Rough figures, taken from calculations and perturbed at random

Compound & Space group & System & Theory & Result \\
\hline
4H-SiC & - & chlorine atom occupying a carbon site paired with silicon at a carbon site & approximate HSE06 & binding energy (positive if they attract) (Cl_C(+3) + Si_C(0) → Cl_C–Si_C(+3)) 0.19 eV \\
cubic Sc2O3 & - & complex of Al substituting for Sc and a N_O substitution & approximate HSE06 & binding energy (positive if they attract) (Al_Sc(0) + N_O(0) → Al_Sc–N_O(0)) 0.31 eV \\
wurtzite GaN & - & As on N's site next to As on N's site & approximate HSE06 & pair binding energy (As_N(0) + As_N(0) → As_N–As_N(0)) -0.26 eV \\
alpha-quartz SiO2 & P3221 & Ga on the Si sublattice adjacent to a single H interstitial & approximate HSE06 & reaction energy gain for Ga_Si(0) + H_i(+1) → Ga_Si–H_i(+1) 0.7 eV \\